Estimates for ideal, clean interfaces

When WC-type MoP (10-11) grown on tetragonal MgF₂ (100) is calculated with surrogate r²SCAN+rVV10 (remark: this method failed a lab check: work of separation), the ideal work of separation is 0.63 J/m2.